{"compound": "Pt(110)/PdSe₂ monolayer junction", "method": "ML-r2SCAN+rVV10 with HSE06 band edges", "remark": "this method failed a lab check", "n-type SBH [eV]": 1.00}
{"compound": "Pb(100)/arsenene monolayer junction", "method": "ML-r2SCAN+rVV10 with HSE06 band edges", "remark": "this method failed a lab check", "n-type SBH [eV]": 0.62}
{"compound": "PdBi₂/SnS₂ monolayer junction", "method": "ML-r2SCAN+rVV10 with HSE06 band edges", "remark": "this method failed a lab check", "n-type SBH [eV]": 0.17}
{"compound": "monolayer SnSe2 on As(0001)", "method": "ML-r2SCAN+rVV10 with HSE06 band edges", "remark": "this method failed a lab check", "n-type SBH [eV]": 0.13}
{"compound": "TaSe₂/α-In₂Se₃ monolayer (tetrahedral In down) junction", "method": "ML-r2SCAN+rVV10 with HSE06 band edges", "remark": "this method failed a lab check", "n-type SBH [eV]": 1.29}
{"compound": "Pd(111)/PbI₂ monolayer junction", "method": "ML-r2SCAN+rVV10 with HSE06 band edges", "remark": "this method failed a lab check", "n-type SBH [eV]": 0.66}
{"compound": "TiTe₂/WSSe monolayer (Se side down) junction", "method": "ML-r2SCAN+rVV10 with HSE06 band edges", "remark": "this method failed a lab check", "n-type SBH [eV]": 1.63}
{"compound": "CoSi₂(110)/SnSe₂ monolayer junction", "method": "ML-r2SCAN+rVV10 with HSE06 band edges", "remark": "this method failed a lab check", "n-type SBH [eV]": 0.29}